Approximate values: calculated results with some random noise added.

The approximate hybrid DFT (HSE06) prediction for the pairing energy for neutral pair from neutral constituents (energy released on pairing) of a F substitutional on S neighboring a Ti substitutional on Mo in 2H-molybdenum disulfide is 1.3 eV.
For Ta on Hf's site next to Y on Hf's site in HfO2 (Pca21), we find the approximate hybrid DFT (HSE06) pairing energy for neutral pair from neutral constituents (energy released on pairing) to be 4.45 eV.
[approximate hybrid DFT (HSE06)] The pairing energy for neutral pair from neutral constituents (energy released on pairing) for a C substitutional on As neighboring a Te substitutional on As in zinc-blende aluminum arsenide (F-43m, No. 216) is 2.1 eV.
The approximate hybrid DFT (HSE06) pairing energy for neutral pair from neutral constituents (energy released on pairing) for a C substitutional on B neighboring a C substitutional on N in c-boron nitride is about 6.7 eV.
Approximate hybrid DFT (HSE06) puts the pairing energy for neutral pair from neutral constituents (energy released on pairing) for Be on Ga's site next to a vacancy of In in CuAu-I ordered InGaAs2 (P-4m2, an ordered alloy) (remark: Be_Ga–v_In(0) can rearrange into a lower defect; the host may rearrange around Be_Ga–v_In(0); Be_Ga–v_In can rearrange into a lower defect; v_In can rearrange into a lower defect) at 0.56 eV.
For the pairing energy for neutral pair from neutral constituents (energy released on pairing) for C on O's site next to a vacancy of O in monoclinic ZrO2 (P21/c), the approximate hybrid DFT (HSE06) value is about 3.79 eV.
For reference, the approximate hybrid DFT (HSE06) pairing energy for neutral pair from neutral constituents (energy released on pairing) for a Ta substitutional on Hf neighboring the H interstitial in orthorhombic hafnium oxide (Pca21, No. 29) is 3.0 eV.
If approximate hybrid DFT (HSE06) is used for a vacant O site neighboring the H interstitial in cubic yttrium oxide (remark: the atom fills the vacancy), the resulting pairing energy for neutral pair from neutral constituents (energy released on pairing) is 2.71 eV.
Going by approximate hybrid DFT (HSE06), the pairing energy for neutral pair from neutral constituents (energy released on pairing) for Al on Sn's site next to Zn on Sn's site in rutile SnO2 (P42/mnm) (remark: the host may rearrange around Al_Sn–Zn_Sn(0)) should be 1.07 eV.
This section concerns a Ge substitutional on Si neighboring an O substitutional on N in beta-silicon nitride (remark: the host may rearrange around O_N(0)), whose pairing energy for neutral pair from neutral constituents (energy released on pairing) in approximate hybrid DFT (HSE06) is about 0.59 eV.
